At the ML-DFT-HSE06 level, CsK6Cr4Fe2PbCl22 (P-1) shows an estimated band gap Eg of 1.99 eV.